Machine-learning estimates, not calculations

Within estimated r²SCAN+rVV10, the Fm-3m Ag(111)/Fd-3m NdPt2(110) interface is found to have a work of separation W_sep of 2.3 J/m².
Within estimated r²SCAN+rVV10, Im-3m Cr(100) on P42/mnm MoO2(100) is found to have a work of separation W_sep of 2.4 J/m².
Within estimated r²SCAN+rVV10, the I4/mcm Ba3TiS5(001)/I4/mcm SrS2(112) interface is found to have a work of separation W_sep of 0.8 J/m².
Within estimated r²SCAN+rVV10, the Pm-3m YAg(100)/Fm-3m HfC(100) interface is found to have a work of separation W_sep of 2.4 J/m².